Estimates for ideal, clean interfaces

When hexagonal C(0001)/Ta₃S₂(010) is calculated with estimated r²SCAN+rVV10, the work of interfacial separation is 0.34 J/m². We ran estimated r²SCAN+rVV10 on PtSn₂(111)/SrF₂(111) (remark: this method failed a lab check: work of separation) and found that its work of interfacial separation is 0.27 J/m². When Fe₄N(100)/MgAs₄(100) is calculated with estimated r²SCAN+rVV10 (remark: this method failed a lab check: work of separation), the work of interfacial separation is 2.57 J/m². When Tl(10-10)/ZnCO₃(10-14) is calculated with estimated r²SCAN+rVV10 (remark: this method failed a lab check: work of separation), the work of interfacial separation is 0.48 J/m². We ran estimated r²SCAN+rVV10 on CaTi₂O₄(001)/Ba₂ZnSb₂(011) (remark: this method failed a lab check: work of separation) and found that its work of interfacial separation is 0.94 J/m². We ran estimated r²SCAN+rVV10 on Pm-3m TmMg(110) on Pm-3m NdCd(110) and found that its work of interfacial separation is 2.22 J/m². We ran estimated r²SCAN+rVV10 on TiSi(001)/OsSi(110) (remark: this method failed a lab check: work of separation) and found that its work of interfacial separation is 3.79 J/m². When Zr₅Te₄(110)/Si₃Ge(110) [diamond structure (100)] is calculated with estimated r²SCAN+rVV10 (remark: this method failed a lab check: work of separation), the work of interfacial separation is 1.29 J/m². We ran estimated r²SCAN+rVV10 on BaCO₃(001)/BaPbO₃(110) and found that its work of interfacial separation is 0.83 J/m². When P63/mmc PtSb(10-10) on Amm2 BaTiO3(100) is calculated with estimated r²SCAN+rVV10 (remark: this method failed a lab check: work of separation), the work of interfacial separation is 0.65 J/m². We ran estimated r²SCAN+rVV10 on Fm-3m Pd(100) on Pm-3m BaSnO3(100) (remark: this method failed a lab check: work of separation) and found that its work of interfacial separation is 1.8 J/m². When PdGe(011)/Tl(10-10) is calculated with estimated r²SCAN+rVV10, the work of interfacial separation is 1.48 J/m².